Properties predicted by machine learning for materials that may not exist:

YZr4Si5N13 (space group C2)
functional: ML-r2SCAN
electron effective mass: 1.66 mₑ

SrCaCrF7 (space group P2/c, monoclinic)
functional: ML-r²SCAN+U
electron effective mass: 15.5 mₑ

Zn3B7ClO13 (space group Pmn21, orthorhombic)
functional: ML-r2SCAN
electron effective mass: 0.63 mₑ

Mn(HSeO4)3·H2O (space group P-1, triclinic)
functional: ML-r2SCAN
electron effective mass: 14.1 mₑ

TlAuNpS3 (space group Cmcm, orthorhombic)
functional: ML-r2SCAN
electron effective mass: 3.9 mₑ

Bi8Ag3O16 (space group P-1, triclinic)
functional: ML-r2SCAN
electron effective mass: 4.9 mₑ

PbMoO4 (space group Pnma)
functional: ML-HSE06 with spin-orbit coupling where it matters, over all directions
electron effective mass: 2.07 mₑ

NaPaSiSe2O3 (space group P-1, triclinic)
functional: ML-r2SCAN
electron effective mass: 22.4 mₑ